Machine-learning estimates, not calculations

wurtzite ZnO in P63mc, one Mn atom in place of a host Zn atom adjacent to F on the O sublattice; surrogate HSE06 (remark: shallow levels aren't counted); (+2/+1) level measured from the valence band maximum 0.29 eV
rutile GeO2, Na_Ge-V_Ge complex; ML-estimated HSE06; binding energy (positive if they attract) (Na_Ge(-1) + v_Ge(0) → Na_Ge–v_Ge(-1)) 2.36 eV
In0.5Ga0.5As, with In and Ga in alternate (001) planes (the real alloy is mostly random), chlorine atom occupying an arsenic site paired with silicon replacing an indium atom; ML-predicted HSE06; binding energy evaluated at the valence band's top -0.7 eV
rhombohedral LaAlO3, Li_La substitution next to strontium in place of one lanthanum atom; surrogate HSE06; complex binding energy, Li_La(0) + Sr_La(-1) → Li_La–Sr_La(-1) 0.46 eV
α-Al2O3, Ta on Al's site next to interstitial Na; surrogate HSE06; binding energy (positive if they attract) (between neutral defects) 1.78 eV
BN in F-43m, Ca_B–V_B pair with charge -4, zinc-blende; surrogate r2SCAN; long-range migration barrier 3.39 eV
zinc-blende InP, first-neighbour pair formed by interstitial P and a single Lu atom replacing In; ML-estimated HSE06 (remark: shallow levels aren't counted); thermodynamic +2/+1 level above the valence band 0.24 eV
wurtzite GaN, Te substituting for N paired with interstitial H; ML-estimated HSE06; binding energy for all-neutral constituents 1.75 eV
zinc-blende SiGe in F-43m, Zr_Si substitutional defect next to the Cr interstitial, an ordered alloy; ML-estimated HSE06 (remark: shallow levels aren't counted); transition level above valence band (+1/0) 0.79 eV
α-quartz SiO2 in P3221, complex of rhenium in place of one silicon atom and tin at a silicon site; ML-predicted HSE06 (remark: shallow levels aren't counted); 0/-1 level, VBM-referenced 5.73 eV
InGaZnO4 in P2/m, Mg atom occupying an In site next to S on the O site, an ordered alloy; ML-estimated HSE06; complex binding energy, Mg_In(-1) + S_O(+2) → Mg_In–S_O(+1) 1.11 eV
monoclinic ZrO2 in P21/c, Hf occupying one Zr site immediately neighbouring In substituting for Zr; ML-estimated HSE06 (remark: shallow levels aren't counted); E(+1/0) − E_VBM 0.41 eV
fluorite-type NiSi2, Si-site Al with an adjacent Si vacancy; surrogate r2SCAN; migration enthalpy 1.73 eV
orthorhombic Si2N2O, complex of nitrogen at an oxygen site and substitutional titanium on the silicon sublattice; surrogate HSE06 (remark: shallow levels aren't counted); charge transition level (+2/+1) below the conduction band minimum 6.15 eV
rutile SnO2 in P42/mnm, nitrogen-on-oxygen substitution adjacent to a vanadium interstitial; estimated hybrid DFT (HSE06) (remark: shallow levels aren't counted); trap level Et − Ev (+5/+7) 0.01 eV
ZrSiO4 in I41/amd, Cu interstitial paired with S at a site normally held by O at nearest-neighbour distance; ML-estimated HSE06 (remark: shallow levels aren't counted); (+2/+1) level measured from the valence band maximum 2.21 eV
C in Fd-3m, Sc_C-Ni_i pair; ML-HSE06; binding energy of the -1 complex 1.26 eV
beta-Ga2O3 in C2/m, Fe_Ga-Si_Ga pair; surrogate HSE06; binding energy with pair and constituents neutral 0.86 eV
tetragonal SrTiO3, Cr_i interstitial beside a vacancy on the Sr site; ML-estimated HSE06 (remark: shallow levels aren't counted); thermodynamic charge transition level (0/-1) from the valence band 2.25 eV
GaSb, interstitial Zr atoms in the +4 charge state, zinc-blende; surrogate HSE06; activation energy for migration 1.89 eV
rock-salt MgO, Ga on Mg's site next to interstitial Mn; estimated HSE06; binding energy associated with Ga_Mg(+1) + Mn_i(+3) → Ga_Mg–Mn_i(+4) -1.01 eV
cubic Sc2O3 in Ia-3, As on Sc's site next to Si on Sc's site; estimated HSE06 (remark: shallow levels aren't counted); energy of the -1/-3 transition above the valence band top 5.06 eV
ZnSe, Si_Zn bound to a nearest-neighbour Zn vacancy in the 0 charge state, zinc-blende; estimated r2SCAN; migration energy 2.01 eV
Ge in Fd-3m, Se in interstitial configuration with charge -2, diamond-cubic; ML-r2SCAN; kinetic barrier to long-range diffusion 1.06 eV